Surrogate-model predictions

ordered Hf<sub>0.5</sub>Zr<sub>0.5</sub>O<sub>2</sub> [Pc], gallium-lanthanum pair (Ga<sub>Zr</sub>–La<sub>Hf</sub>), ordered arrangement of the alloy atoms
functional: ML-estimated DFT-HSE06
binding energy (positive if they attract) (between neutral defects): 1.17 eV